Estimated by a model fitted to DFT

Q: What does ML-HSE06 give for the nearest-neighbour configuration of one Be atom in place of a host Ga atom and Zr occupying one Ga site in wurtzite GaN?
A: The binding energy with pair and constituents neutral is 3.39 eV.